Values estimated by a neural network for possibly hypothetical materials (not simulated directly).

## In2Ga2SiTe2 (Cmmm)
ML-r²SCAN results
heat of formation: -0.18 eV atom⁻¹

## BaNaBi2Pt2O12 (P2/m)
ML-r²SCAN results
heat of formation: -1.08 eV atom⁻¹

## Zr2NbGa2 (P312)
ML-r²SCAN results
heat of formation: -0.53 eV atom⁻¹

## K6Mn2NiCl6F6 (P-1)
ML-r²SCAN+U results
heat of formation: -2.46 eV atom⁻¹

## Sr2Th2Sn2Pt6Rh (P4/mmm)
ML-r²SCAN results
heat of formation: -0.93 eV atom⁻¹

## Ni13MnO16 (P4/mmm)
ML-r²SCAN+U results
heat of formation: -1.29 eV atom⁻¹

## C9H21P (P-1)
ML-r²SCAN+rVV10 results
heat of formation: -0.14 eV atom⁻¹

## full-Heusler Cu2MnSn
ML-r²SCAN results
heat of formation: 0.01 eV atom⁻¹

## PbAs3 (R-3c)
ML-r²SCAN+rVV10 results
heat of formation: 0.04 eV atom⁻¹

## YPd9Sn2 (P4/mmm)
ML-r²SCAN results
heat of formation: -0.62 eV atom⁻¹

## Cs4PaO5 (I4)
ML-r²SCAN results
heat of formation: -2.25 eV atom⁻¹

## Sc4Zn4N3O9 (P-1)
ML-r²SCAN results
heat of formation: -2.22 eV atom⁻¹

## Ti4AsN3 (C2/m)
ML-r²SCAN results
heat of formation: -1.63 eV atom⁻¹

## Ge3S2I2 (R-3m)
ML-r²SCAN+rVV10 results
heat of formation: -0.20 eV atom⁻¹

## Sc3NiZn2 (P4/mmm)
ML-r²SCAN results
heat of formation: -0.42 eV atom⁻¹

## Ti2SePtSc2Rh2 (P-4m2)
ML-r²SCAN results
heat of formation: -1.01 eV atom⁻¹